Calculated results with some random noise added

wurtzite AlN, vacancy of Al next to interstitial H / approximate HSE06 (remark: v_Al can rearrange into a lower defect) / charge-conserving binding energy for v_Al(-2) + H_i(+1) → v_Al–H_i(-1): 4.37 eV
2H-MoS2 (space group P63/mmc), nearest-neighbour pair of F occupying one S site and one Ta atom in place of a host Mo atom / approximate HSE06 / E_B (neutral): 1.96 eV
baddeleyite (ZrO2), first-neighbour pair formed by Nb on the Zr sublattice and one Hf atom in place of a host Zr atom / approximate HSE06 / binding energy for all-neutral constituents: -0.41 eV
4H-SiC, 1NN complex of substitutional O on the C site with a single Ga atom replacing Si / approximate HSE06 / binding energy at E_F = mid-gap: 1.52 eV